Estimated by a model fitted to DFT

- tetragonal PbTiO3(100) with a monoclinic Al2O3(100) overlayer: ML-predicted r2SCAN+rVV10 interfacial work of separation 1.95 J/m2
- cubic Ni3Ge(110) with a hcp Er(0001) overlayer: ML-predicted r2SCAN+rVV10 interfacial work of separation 4.32 J/m2
- I4/mcm CsN3(100) on Cmcm AgCuS(001): ML-predicted r2SCAN+rVV10 interfacial work of separation 0.44 J/m2
- β-TeO3(0001) with a hexagonal Nb2GaC(0001) overlayer: ML-predicted r2SCAN+rVV10 (remark: this method failed a lab check: work of separation) interfacial work of separation 7.02 J/m2
- β-K2SO4(001) with a cubic AlP(110) overlayer: ML-predicted r2SCAN+rVV10 interfacial work of separation 0.52 J/m2
- Pnma Ni2Si(101) on Fm-3m Ir(100): ML-predicted r2SCAN+rVV10 interfacial work of separation 5.06 J/m2
- cubic BaTe(100) with a tetragonal PdHg(101) overlayer: ML-predicted r2SCAN+rVV10 (remark: this method failed a lab check: work of separation) interfacial work of separation 0.87 J/m2
- monoclinic InTaO4(110) with an orthorhombic BaNb2O6(010) overlayer: ML-predicted r2SCAN+rVV10 interfacial work of separation 1 J/m2
- tetragonal MgH2(100) with a bcc Li(100) overlayer: ML-predicted r2SCAN+rVV10 (remark: this method failed a lab check: work of separation) interfacial work of separation 0.6 J/m2
- defect chalcopyrite ZnAl2Te4(100) with a hexagonal VP(10-10) overlayer: ML-predicted r2SCAN+rVV10 (remark: this method failed a lab check: work of separation) interfacial work of separation 0.69 J/m2
- tetragonal MoSi2(110) with a cubic V3Sb(111) overlayer: ML-predicted r2SCAN+rVV10 interfacial work of separation 4.01 J/m2
- Fm-3m ScAs(100) on Fm-3m Ir(100): ML-predicted r2SCAN+rVV10 interfacial work of separation 3.77 J/m2
- enargite-type Cu3PSe4(110) with an orthorhombic Pt2Ge3(100) overlayer: ML-predicted r2SCAN+rVV10 (remark: this method failed a lab check: work of separation) interfacial work of separation 1.11 J/m2
- rhombohedral ZnPdF6(01-12) with a monoclinic MoO2(010) overlayer: ML-predicted r2SCAN+rVV10 (remark: this method failed a lab check: work of separation) interfacial work of separation 1.72 J/m2
- cubic Ge(100) with a TaN(11-20) (P-6m2) overlayer: ML-predicted r2SCAN+rVV10 (remark: this method failed a lab check: work of separation) interfacial work of separation 2.67 J/m2
- chalcopyrite CuBS2(110) with a bcc Li(110) overlayer: ML-predicted r2SCAN+rVV10 (remark: this method failed a lab check: work of separation) interfacial work of separation 1.36 J/m2
- cubic BaMoO3(110) with a hexagonal Be(0001) overlayer: ML-predicted r2SCAN+rVV10 interfacial work of separation 1.95 J/m2
- Pm-3m Ni3Ge(100) on P21/m HfSe3(101): ML-predicted r2SCAN+rVV10 (remark: this method failed a lab check: work of separation) interfacial work of separation 2.64 J/m2
- tetragonal Nb3B2(100) with a β′-NbRu(110) overlayer: ML-predicted r2SCAN+rVV10 interfacial work of separation 5.06 J/m2
- hexagonal CdS(10-10) with a bcc Na(100) overlayer: ML-predicted r2SCAN+rVV10 (remark: this method failed a lab check: work of separation) interfacial work of separation 0.98 J/m2
- paraelectric BaAl2O4(10-10) with a hexagonal TiB2(0001) overlayer: ML-predicted r2SCAN+rVV10 (remark: this method failed a lab check: work of separation) interfacial work of separation 2.52 J/m2
- hexagonal Ru2B3(10-12) with a face-centered cubic Ag(100) overlayer: ML-predicted r2SCAN+rVV10 interfacial work of separation 2.82 J/m2
- P63/mmc Mg(0001) on P6/mmm LaGa2(10-11): ML-predicted r2SCAN+rVV10 interfacial work of separation 1.47 J/m2
- tetragonal CuGaS2(101) with a hexagonal C(0001) overlayer: ML-predicted r2SCAN+rVV10 (remark: this method failed a lab check: work of separation) interfacial work of separation 0.29 J/m2